{"formula": "Mg5Sc5Ge2Rh12", "sg": "P6/mmm", "xc": "ML-DFT-r2SCAN", "E_form [eV per atom]": -0.74}